At the ML-r2SCAN+rVV10 with HSE06 band edges level, a P_i center in Tl7AlP8 (F-43m) (remark: further charges may be stable) shows an acceptor ionization energy (-/0) of 0.5 eV.
According to ML-DD-RSH-CAM, a H_i center in Cu2MgO4 (Pbcm) (remark: further charges may be stable) has an acceptor ionization energy (-/0) of 2.2 eV.
At the ML-r2SCAN with HSE06 band edges level, an Y_C center in Mg3Sn(CO3)4 (R32) (remark: further charges may be stable) shows an acceptor ionization energy (-/0) of 1.7 eV.
At the ML-r2SCAN with HSE06 band edges level, an Al_Ge center in ZnGe2O5 (Cmcm) (remark: further charges may be stable) shows an acceptor ionization energy (-/0) of 1.2 eV.
At the ML-r2SCAN with HSE06 band edges level, a Nb_Zr center in orthorhombic ZWP (remark: further charges may be stable) shows an acceptor ionization energy (-/0) of 4.7 eV.
At the ML-r2SCAN with HSE06 band edges level, a Mg_Ga center in Ga3O3(PO4) (R3m) (remark: further charges may be stable) shows an acceptor ionization energy (-/0) of 1.8 eV.
At the ML-r2SCAN with HSE06 band edges level, a V_Se center in BaMgSn2Se6 (C2/c) (remark: further charges may be stable) shows an acceptor ionization energy (-/0) of 1.7 eV.
At the ML-r2SCAN with HSE06 band edges level, a N_H center in C14H13NO6 (P-1) (remark: further charges may be stable) shows an acceptor ionization energy (-/0) of 3.0 eV.
At the ML-hybrid DFT (HSE06) level, K on Np's site in Cs3NpF7 (Cm) (remark: further charges may be stable) shows an acceptor ionization energy (-/0) of 1.4 eV.
At the ML-hybrid DFT (HSE06) level, a Zn_Al center in Ga2AlN3 (Imm2) (remark: further charges may be stable) shows an acceptor ionization energy (-/0) of 0.6 eV.
At the ML-r2SCAN+rVV10 with HSE06 band edges level, a Li_Ca center in Ca2SiSe4 (Pnma) (remark: further charges may be stable) shows an acceptor ionization energy (-/0) of 0.9 eV.
At the ML-hybrid DFT (HSE06) level, a Mg_In center in ordered In0.75Al0.25N (Cm) (remark: further charges may be stable) shows an acceptor ionization energy (-/0) of 0.1 eV.
According to ML-r2SCAN+rVV10 with HSE06 band edges, a Li_Mg center in ordered Mg0.5Cd0.5Te0.25Se0.75 (C2) (remark: further charges may be stable) has an acceptor ionization energy (-/0) of 0.5 eV.
At the ML-DD-RSH-CAM level, interstitial H in Ba(FCN)2 (C2/c) (remark: further charges may be stable) shows an acceptor ionization energy (-/0) of 5.7 eV.
According to ML-r2SCAN with HSE06 band edges, an Ag antisite on the Be site in BeCu2Ag2HgSb2Se8 (P2_1/c) (remark: further charges may be stable) has an acceptor ionization energy (-/0) of 0.1 eV.
According to ML-r2SCAN with HSE06 band edges, a Li_Ca center in Ca2TiSnSi2O10 (P-1) (remark: further charges may be stable) has an acceptor ionization energy (-/0) of 1.5 eV.